ML-DFT-r2SCAN predicts that amorphous tantalum yttrium oxide (Y/(Ta+Y) = 0.16) (remark: a learned potential made the glass) has a predicted band gap E_g including band-tail states of 3.64 eV.
ML-DFT-r2SCAN gives amorphous Ta57Sr34Y9 oxide (remark: a learned potential made the glass) a predicted band gap E_g including band-tail states of 3.96 eV.
ML-DFT-HSE06 gives a-GaTe (atomic ratio Ga:Te = 50:50) (remark: a learned potential made the glass) a predicted electronic band gap ignoring tail states of 1.86 eV.
ML-r2SCAN+D3 gives a-Ge–Si–Sb–Te (11 at.% Ge, 17 at.% Si, 23 at.% Sb and 49 at.% Te) (remark: a learned potential made the glass) a predicted electronic band gap ignoring tail states of 1.09 eV.
ML-DFT-r2SCAN predicts that a-AlTaSiOx (Al:Ta:Si = 48:38:14) (remark: a learned potential made the glass) has a predicted band gap E_g including band-tail states of 3.80 eV.
ML-DFT-HSE06 gives amorphous Sb36Se50Te14 (remark: a learned potential made the glass) a predicted electronic band gap ignoring tail states of 1.54 eV.
ML-DFT-HSE06 predicts that a-Ge–Te–Se (17 at.% Ge, 52 at.% Te and 31 at.% Se) (remark: a learned potential made the glass) has a predicted electronic band gap ignoring tail states of 1.56 eV.
ML-DFT-HSE06 predicts that a-Ga-La-Ti-O-N (cation ratio Ga:La:Ti = 52:39:9, N/(N+O) = 0.35) (remark: a learned potential made the glass) has a predicted band gap E_g including band-tail states of 3.47 eV.
ML-DFT-HSE06 predicts that a-Si–Te–S (30 at.% Si, 23 at.% Te and 47 at.% S) (remark: a learned potential made the glass) has a predicted electronic band gap ignoring tail states of 2.65 eV.
ML-DFT-r2SCAN gives amorphous Ta50Si33Mg17 oxynitride with 31% N (remark: a learned potential made the glass) a predicted band gap E_g including band-tail states of 2.59 eV.
ML-DFT-HSE06 gives amorphous S65Y30Ti5 oxide (remark: a learned potential made the glass) a predicted band gap E_g including band-tail states of 4.75 eV.
ML-DFT-HSE06 predicts that amorphous silicon strontium oxide (Sr/(Si+Sr) = 0.11) (remark: a learned potential made the glass) has a predicted band gap E_g including band-tail states of 5.56 eV.